Estimated by a model fitted to DFT

At the ML-predicted HSE06 level, a nearest-neighbor pair of interstitial manganese and substitutional fluorine on the oxygen sublattice in alpha-Al2O3 [R-3c] shows a reaction energy gain for F_O(-1) + Mn_i(-1) → F_O–Mn_i(-2) of 1.43 eV.
At the surrogate r2SCAN level, Cd_Ge–V_Ge pair in charge state -2 in germanium shows a migration energy of 1.31 eV.
At the ML-predicted HSE06 level, N at a site normally held by O and an interstitial Cu atom on neighbouring sites in β-Ga2O3 shows a binding energy associated with N_O(0) + Cu_i(+1) → N_O–Cu_i(+1) of 0.75 eV.
At the surrogate HSE06 level, the Nb_Hf-Ta_Hf pair in monoclinic HfO2 shows a binding energy of the pair in charge state -1 of 0.14 eV.
At the ML-HSE06 level, Re substituting for Si beside Hf on the Si site in α-quartz SiO2 (remark: shallow levels aren't counted) shows a ε(+3/+2) referenced to the valence band edge of 0.83 eV.
At the ML-estimated HSE06 level, one As atom in place of a host C atom and a single Ga atom replacing Si on neighbouring sites in 4H-SiC shows a complex binding energy with E_F at the valence band's top of 0.34 eV.
According to ML-predicted HSE06, substitutional magnesium on the silicon sublattice paired with zinc on the silicon site in beta-Si3N4 (remark: shallow levels aren't counted) has a thermodynamic charge transition level (+1/0) from the valence band of 0.07 eV.
According to surrogate HSE06, silicon migration by the interstitial mechanism in BAs [F-43m] (zinc-blende, charge -1) has a migration barrier of 1.37 eV.
At the surrogate HSE06 level, Cl replacing a Si atom paired with Co in place of one Si atom in silicon shows an energy gain upon Cl_Si(+1) + Co_Si(-1) → Cl_Si–Co_Si(0) of 1.81 eV.
According to ML-HSE06, a complex of fluorine at a phosphorus site and scandium replacing an indium atom in zinc-blende InP has a neutral-state association energy of 0.53 eV.
At the surrogate HSE06 level, a Ni interstitial beside a Ba_Mo substitution in bulk 2H-MoS2 shows a binding energy for Ba_Mo(-2) + Ni_i(0) → Ba_Mo–Ni_i(-2) of 0.37 eV.
At the ML-estimated HSE06 level, Ga on the Sc site next to a Se atom occupying an O site in cubic Sc2O3 [Ia-3] shows a binding energy (positive if they attract) (Ga_Sc(-2) + Se_O(0) → Ga_Sc–Se_O(-2)) of 0.96 eV.